ML estimates for materials that may not exist (not calculations).

- single-layer SnS2 contacted by Pd (111): ML-r2SCAN+rVV10 unrelaxed work of separation W_sep 1.82 J/m2
- monolayer BiOCl on Ru(11-20): ML-r2SCAN+rVV10 unrelaxed work of separation W_sep 0.87 J/m2
- single-layer SnSe2 contacted by Ir (111): ML-r2SCAN+rVV10 unrelaxed work of separation W_sep 2.80 J/m2
- single-layer α-In2Se3 (tetrahedral In down) contacted by Sn (100): ML-r2SCAN+rVV10 unrelaxed work of separation W_sep 0.30 J/m2